Estimated by a model fitted to DFT

Calculations on As (0001) grown on TiSi2 (010) (Cmcm) with surrogate r2SCAN+rVV10 yield a W_sep of 1.7 J m⁻².
Calculations on Ni (111)/BaO-terminated BaZrO3 (001) (cubic perovskite type) with surrogate r2SCAN+rVV10 (remark: this method failed a lab check: a work of adhesion's change between two substrates) yield a W_sep of 1 J m⁻².